Pbcm TlF(100) with an Im-3m Ta(110) overlayer by ML-r2SCAN+rVV10 with HSE06 band edges (remark: this method failed a lab check) -> barrier height ΦBn 0.66 eV